Surrogate-model predictions

[estimated DFT-HSE06] HfO2 (Pca21, No. 29), Cd_Hf-Zr_Hf complex: binding energy of the complex for neutral defects (energy released on pairing) = 0.1 eV
[estimated DFT-HSE06] 3C-SiC (F-43m), S on Si's site next to interstitial Cr: binding energy of the complex for E_F at midgap (energy released on pairing) = 0.12 eV